Estimates, from a fitted model

For each compound: ML-estimated volume per atom [Å³]; ML-estimated total thermal conductivity [W m⁻¹ K⁻¹]; ML-estimated Young's modulus [gigapascals]; ML-estimated formation enthalpy per atom [eV per atom]
V8H5SeN3Cl2O 10.96 4.21 150 -0.98
CoAg₂Se₂O₁₄ 15.89 2.36 24 -0.41
TlCr₃O [Pm3̄m] 13.62 4.01 160 -0.57
Ga₃La₂Li₂ [Cmcm] 22.6 2.62 74 -0.51
Ti₂TlO₃ 13.78 6.1 120 -2.51
RbSn₂.₁Nb₀.₉CuCl₉ 26.6 0.427 26 -1.32
NdNa₀.₅Te₂Ag₀.₅ 31.2 0.85 47 -1.29
Pd₃NaS₄ 18.12 3.38 63 -0.58
InLa 31.0 13.2 56 -0.59
SnH6C3NOF5 10.76 0.95 16 -1.11
BaEuAs₂ 30.8 1.43 59 -1.30
Co₇Yb₄As₆ 15.34 3.66 140 -0.75
Ni₂K₃Sb₁₅Se₂₆ 27.4 0.68 37 -0.38
Mn₄Mg₆Si₄₃ 16.89 6.3 160 -0.06
C₈.₈₂Si₀.₁₈H₄BN₂S₂ 13.23 3.78 15 0.03
Ba₂P₂NiHO₉ 13.13 2.12 90 -2.64
Rb5Nd3Se7 34.4 1.20 39 -1.81
Ga₅YbC 17.20 14.7 100 -0.28
NdRb₃Se₃ 36.9 0.91 25 -1.66
Cs8SnSe6 42.2 0.458 16 -1.28
Cs₂SiGe₃O₉ 15.35 1.87 110 -2.29
Ba2Nb2O6F 14.84 1.68 140 -3.27
Mg7C8 12.29 16.0 130 0.10
SiMnAg₂S₇Ga₂ 21.3 0.72 55 -0.78